| crystal | functional | remark | density [g/cm³] |
|---|---|---|---|
| a-Sn–Sb–Se (8 at.% Sn, 13 at.% Sb and 79 at.% Se) | ML-r²SCAN+rVV10 | a learned potential made the glass | 4.77 |
| a-Si-Ba-Zr-O-N (cation ratio Si:Ba:Zr = 57:29:14, N/(N+O) = 0.44) | ML-r²SCAN+rVV10 | a learned potential made the glass | 4.14 |
| a-SnGeInO$_x$ (Sn:Ge:In = 65:27:8) | ML-r²SCAN+rVV10 | a learned potential made the glass | 6.03 |
| a-Si-Mg-O-N (cation ratio Si:Mg = 63:37, N/(N+O) = 0.44) | ML-r²SCAN+rVV10 | a learned potential made the glass | 2.85 |
| a-TeScHfO$_x$ (Te:Sc:Hf = 48:36:16) | ML-r²SCAN+rVV10 | a learned potential made the glass | 5.56 |
| amorphous Si57Ta43 oxynitride with 22% N | ML-r²SCAN+rVV10 | a learned potential made the glass | 5.10 |
| a-AlBaSiO$_x$ (Al:Ba:Si = 58:25:17) | ML-r²SCAN+rVV10 | a learned potential made the glass | 3.60 |
| a-As–Se–S (33 at.% As, 62 at.% Se and 5 at.% S) | ML-r²SCAN+rVV10 | a learned potential made the glass | 4.28 |